# Learned estimates of DFT results for real and hypothetical materials (not simulated directly)

[ML-DFT-r2SCAN] KLiV2O6 (C2/c), (110) surface: ionization energy = 7.29 eV
[ML-r2SCAN+U] Mg7Al3NiMoO14(11-1) surface (P-1, #2): ionization energy = 3.74 eV
[ML-DFT-r2SCAN] YZnZrN3(131) surface (C2/m, #12): ionization energy = 3.85 eV
[ML-r2SCAN+rVV10] Sr2PdSn2O8(11-1) surface (C2/m, #12): ionization energy = 5.27 eV
[ML-DFT-r2SCAN] H2SO4 (P21/c), (100) surface: ionization energy = 8.87 eV
[ML-r2SCAN+U] RaVSi2O7(301) surface (I4/mmm, #139): ionization energy = 5.21 eV
[ML-DFT-r2SCAN] Tl2BiBSe4(12-32) surface (R-3m, #166): ionization energy = 4.95 eV
[ML-DFT-r2SCAN] Sc3YO6(100) surface (P21/c, #14): ionization energy = 6.08 eV
[ML-r2SCAN+rVV10] I3Br(001) surface (P-1, #2): ionization energy = 6.30 eV
[ML-r2SCAN+rVV10] ZrAgAsO6(011) surface (Pmma, #51): ionization energy = 7.49 eV
[ML-r2SCAN+rVV10] Re3S4Cl (P-1), (001) surface: ionization energy = 6.41 eV
[ML-r2SCAN+rVV10] CsLaTi2Cd2TeO7(001) surface (P21, #4): ionization energy = 2.81 eV
[ML-r2SCAN+rVV10] BBr3 (tribromoborane) (P63/m, #176), (21-30)-oriented surface: ionization energy = 7.17 eV
[ML-DFT-r2SCAN] Mg2MnF6(201) surface (P41212, #92): ionization energy = 6.01 eV
[ML-DFT-r2SCAN] TiGeO4(112) surface (Cmcm, #63): ionization energy = 7.76 eV
[ML-r2SCAN+rVV10] BiAsSe3 (P21/m), (10-1) surface: ionization energy = 5.40 eV